Properties predicted by machine learning for real and hypothetical materials (not calculations).

ML-r2SCAN, quasi-harmonic to first order run on Th6Ni6Ge17 in I-43m, cubic finished: mean linear thermal expansion at 300 K by r2SCAN = 11.2 10⁻⁶/K